Neural-network predictions for known or invented materials (not simulated directly):

compound; symmetry; theory; electron spin polarisation at εF [%]
Y5SiAg2Ir2W2; P1; ML-DFT-r2SCAN; 1